Rough figures, taken from calculations and perturbed at random

Crystal	Symmetry	System	Theory	Remark	Result
cubic InP	F4̄3m	nearest-neighbor Si_In–Se_P pair	approximate hybrid DFT (HSE06)	-	E_b for E_F = E_v + E_g/2 (positive means attraction) -0.71 eV
rhombohedral LaAlO₃	R3̄c	nearest-neighbor V_La–Si_Al pair	approximate hybrid DFT (HSE06)	the host may rearrange around Si_Al–v_La(+1)	E_b for Si_Al⁺ + V_La⁰ ⇌ (Si_Al-V_La)⁺ (positive means attraction) 0.02 eV
wurtzite GaN	P6₃mc	nearest-neighbor V_N–Li_Ga pair	approximate hybrid DFT (HSE06)	-	E_b for n-type limit, E_F = E_c (positive means attraction) 1.84 eV
wurtzite AlN	-	nearest-neighbor Hᵢ–Ga_Al pair	approximate hybrid DFT (HSE06)	-	E_b for Ga_Al⁰ + Hᵢ⁻ ⇌ (Ga_Al-Hᵢ)⁻ (positive means attraction) 0.04 eV
diamond cubic Si	Fd-3m	S on Si's site next to interstitial O	approximate hybrid DFT (HSE06)	-	E_b for neutral pair from neutral constituents (positive means attraction) 0.79 eV
zinc-blende GaSb	F-43m	Ga on Sb's site next to Si on Sb's site	approximate hybrid DFT (HSE06)	-	E_b for Ga_Sb²⁻ + Si_Sb⁻ ⇌ (Ga_Sb-Si_Sb)³⁻ (positive means attraction) -0.13 eV
cubic Y₂O₃	-	nearest-neighbor Zr_Y–Si_Y pair	approximate hybrid DFT (HSE06)	-	E_b for E_F = E_v + E_g/2 (positive means attraction) -0.1 eV
orthorhombic Si₂N₂O	Cmc2₁	nearest-neighbor N_O–C_N pair	approximate hybrid DFT (HSE06)	-	E_b for C_N⁺ + N_O⁺ ⇌ (C_N-N_O)²⁺ (positive means attraction) 1.26 eV
2H-MoS₂	-	nearest-neighbor V_S–V_Mo pair	approximate hybrid DFT (HSE06)	-	E_b for V_Mo⁰ + V_S⁰ ⇌ (V_Mo-V_S)⁰ (positive means attraction) 1.78 eV
α-quartz GeO2	P3121	F on O's site next to Hf on Ge's site	approximate hybrid DFT (HSE06)	F_O–Hf_Ge(-1) has rearranged away from the named sites	E_b for F_O⁻ + Hf_Ge⁰ ⇌ (F_O-Hf_Ge)⁻ (positive means attraction) 0.68 eV
zinc-blende ZnS	F4̄3m	nearest-neighbor V_S–V_S pair	approximate hybrid DFT (HSE06)	-	E_b for V_S⁰ + V_S²⁺ ⇌ (V_S-V_S)²⁺ (positive means attraction) 0.42 eV
α-Al₂O₃	-	nearest-neighbor V_O–V_O pair	approximate hybrid DFT (HSE06)	-	E_b for p-type limit, E_F = E_v (positive means attraction) -0.56 eV
monoclinic HfO₂	P2₁/c	nearest-neighbor In_Hf–Ba_Hf pair	approximate hybrid DFT (HSE06)	-	E_b for E_F = E_v + E_g/2 (positive means attraction) -0.2 eV
rock-salt MgO	-	nearest-neighbor N_O–Ga_Mg pair	approximate hybrid DFT (HSE06)	-	E_b for n-type limit, E_F = E_c (positive means attraction) -0.7 eV
monoclinic Ga₂O₃	-	nearest-neighbor Ti_Ga–In_Ga pair	approximate hybrid DFT (HSE06)	-	E_b for E_F = E_v + E_g/2 (positive means attraction) -0.07 eV
alpha-SnO	P4/nmm	nearest-neighbor V_O–N_O pair	approximate hybrid DFT (HSE06)	-	E_b for N_O⁻ + V_O⁰ ⇌ (N_O-V_O)⁻ (positive means attraction) 0.09 eV
rutile SnO₂	-	nearest-neighbor N_O–Ga_Sn pair	approximate hybrid DFT (HSE06)	-	E_b for neutral pair from neutral constituents (positive means attraction) 1.13 eV
HfSiO4	I41/amd	La on Hf's site next to N on O's site	approximate hybrid DFT (HSE06)	La_Hf–N_O(+1) has rearranged away from the named sites; the host may rearrange around La_Hf–N_O(+1)	E_b for La_Hf⁻ + N_O²⁺ ⇌ (La_Hf-N_O)⁺ (positive means attraction) 0.97 eV
zinc-blende GaP	F-43m	S on P's site next to interstitial H	approximate hybrid DFT (HSE06)	-	E_b for neutral pair from neutral constituents (positive means attraction) 2.5 eV
monoclinic ordered Hf₀.₅Zr₀.₅O₂	Pc	nearest-neighbor Si_Hf–La_Zr pair, ordered alloy	approximate hybrid DFT (HSE06)	the host may rearrange around La_Zr–Si_Hf(+2); the host may rearrange around La_Zr(+2)	E_b for Fermi level at the host's own trapped hole's level (positive means attraction) 0.32 eV
4H-SiC	P63mc	C on Si's site next to P on Si's site	approximate hybrid DFT (HSE06)	-	E_b for C_Si⁰ + P_Si⁺ + 2 e⁻ ⇌ (C_Si-P_Si)⁻ (positive means attraction) 0.42 eV
monoclinic InGaZnO₄	P2/m	nearest-neighbor Si_Ga–Al_Zn pair, ordered alloy	approximate hybrid DFT (HSE06)	-	E_b for p-type limit, E_F = E_v (positive means attraction) -0.08 eV
cubic CdTe	-	nearest-neighbor V_Cd–Cl_Te pair	approximate hybrid DFT (HSE06)	-	E_b for E_F = E_v + E_g/2 (positive means attraction) 1.22 eV
α-quartz SiO₂	-	nearest-neighbor Naᵢ–Al_Si pair	approximate hybrid DFT (HSE06)	the host may rearrange around Al_Si–Na_i(-2); some electrons of Al_Si–Na_i(-2) may be the host's own; the host may rearrange around Na_i(-1)	E_b for Al_Si⁻ + Naᵢ⁻ ⇌ (Al_Si-Naᵢ)²⁻ (positive means attraction) -0.22 eV
bixbyite In₂O₃	-	nearest-neighbor Hᵢ–C_O pair	approximate hybrid DFT (HSE06)	the host may rearrange around C_O–H_i(+3)	E_b for C_O²⁺ + Hᵢ⁺ ⇌ (C_O-Hᵢ)³⁺ (positive means attraction) 0.08 eV
hexagonal BN	-	nearest-neighbor Be_B–Be_B pair	approximate hybrid DFT (HSE06)	-	E_b for neutral pair from neutral constituents (positive means attraction) 0.62 eV
rutile TiO₂	P4₂/mnm	nearest-neighbor F_O–F_O pair	approximate hybrid DFT (HSE06)	sensitive to the host's soft mode	E_b for F_O⁺ + F_O⁺ ⇌ (F_O-F_O)²⁺ (positive means attraction) 0.25 eV
zircon (ZrSiO₄)	-	nearest-neighbor V_O–V_O pair	approximate hybrid DFT (HSE06)	-	E_b for V_O⁰ + V_O⁰ ⇌ (V_O-V_O)⁰ (positive means attraction) 0.55 eV
cubic GaAs	-	nearest-neighbor Zn_Ga–O_As pair	approximate hybrid DFT (HSE06)	-	E_b for neutral pair from neutral constituents (positive means attraction) 2.17 eV
monoclinic ZrO₂	P2₁/c	nearest-neighbor Ti_Zr–Si_Zr pair	approximate hybrid DFT (HSE06)	-	E_b for neutral pair from neutral constituents (positive means attraction) 0.72 eV
diamond-cubic Ge	Fd3̄m	nearest-neighbor Sb_Ge–Al_Ge pair	approximate hybrid DFT (HSE06)	-	E_b for Al_Ge⁻ + Sb_Ge⁺ ⇌ (Al_Ge-Sb_Ge)⁰ (positive means attraction) 0.47 eV
zinc-blende Si₀.₅Ge₀.₅	-	nearest-neighbor Sn_Ge–P_Ge pair, ordered alloy	approximate hybrid DFT (HSE06)	P_Ge–Sn_Ge(+1) can rearrange into a lower defect; Sn_Ge(0) can rearrange into a lower defect	E_b for E_F = E_v + E_g/2 (positive means attraction) 0.01 eV